Q: What does ML-r2SCAN give for RuAg6Zn3Al10YLa4 (I4/mmm)?
A: The plasma energy ħω_p is 3.60 eV.

Q: What does ML-r2SCAN give for BaPdCrS3 (Cmcm)?
A: The plasma energy ħω_p is 1.59 eV.

Q: What does ML-r2SCAN give for CaSr3Au2 (Pmc21)?
A: The plasma energy ħω_p is 2.37 eV.

Q: What does ML-r2SCAN give for Ta7Sn7Ir7PdRh12 (P-6m2)?
A: The plasma energy ħω_p is 2.40 eV.